Task: estimate the ML-r2SCAN+rVV10 with HSE06 band edges result for monolayer GeS on CoSi2(110) (remark: this method failed a lab check).
Answer: electron barrier 1.23 eV